Values estimated by a neural network for possibly hypothetical materials (not simulated directly)

Calculations on Ag2NiRuF8 (C2/m) with ML-r2SCAN yield a shear modulus of 14.4 GPa.
Calculations on F on O's site in Li2Ti6O13 (C2/m) with ML-HSE06 (remark: further charges may be stable) yield a transition level above valence band (+1/0) of 3.93 eV.
Calculations on NaNiCoO4 (C2/m) with ML-r²SCAN+U yield a hole mass of 3.5 m_e.
With ML-r2SCAN, we obtain for LaRuPd2Al4 (R-3m) a bulk modulus of 109 GPa.
With ML-r²SCAN+U, we obtain for Y11W12SbS48 (Cmc21) a bulk modulus of 31.8 GPa.
Calculations on ScCrB (Fmmm) with ML-r²SCAN+rVV10 yield a plasma frequency of 2.26 eV.
Calculations on amorphous As–Te–S (52 at.% As, 24 at.% Te and 24 at.% S) with ML-r²SCAN+D3 (remark: a learned potential made the glass) yield an estimated gap without tail states of 1.33 eV.
With ML-r2SCAN, we obtain for CsCa3OCl3 (P21/c) a hole mass of 5.3 m_e.
With ML-r2SCAN, we obtain for La4Al5Cd2AgPt4 (P3) a bulk modulus of 88 GPa.
Calculations on MgNi2SiB (P4/mmm) with ML-r2SCAN yield a plasma frequency of 4.74 eV.
Calculations on AgBiMo2O8 (I-4) with ML-HSE06 yield an electronic permittivity of 5.09.
With ML-r²SCAN+rVV10 with HSE06 band edges, we obtain for the Bi2Te3(0001)/Cs2O(0001) heterojunction, coincidence cell 2 a valence offset (film less substrate) of -0.51 eV.